## LaN2 in C2/c
ML-r2SCAN meta-GGA results
resistivity at 300 K: 26.7 μΩ cm

## Nb3Mg2Tc3 in Pmmm
ML-r2SCAN meta-GGA results
resistivity at 300 K: 24.6 μΩ cm

## Sc2ZnSb3Al9Si in Pmmm
ML-r2SCAN meta-GGA results
resistivity at 300 K: 19.0 μΩ cm

## CaCuSn2 in P21/m
ML-r2SCAN meta-GGA results
resistivity at 300 K: 25.2 μΩ cm

## Ho3Cd8 in R-3m
ML-r2SCAN meta-GGA results
resistivity at 300 K: 36.0 μΩ cm

## Ti2As in P-62m
ML-r2SCAN meta-GGA results
resistivity at 300 K: 140 μΩ cm

## Y2Fe2MoP2Pt in P63/mmc
ML-PBEsol + spin-orbit coupling results
resistivity at 300 K: 98 μΩ cm

## ordered Hf0.25Ti0.75C in Pm-3m
ML-PBEsol + spin-orbit coupling results
resistivity at 300 K: 14.0 μΩ cm

## LaMnLiSe in P4/nmm
ML-DFT (PBEsol) results
resistivity at 300 K: 102 μΩ cm

## CeIr3 in Pm-3m
ML-PBEsol + spin-orbit coupling results
resistivity at 300 K: 16.1 μΩ cm

## HfAl3Si in Pbcm
ML-DFT (PBEsol) results
resistivity at 300 K: 16.6 μΩ cm

## SrYBi2 in R-3m
ML-DFT (PBEsol) results
resistivity at 300 K: 37.8 μΩ cm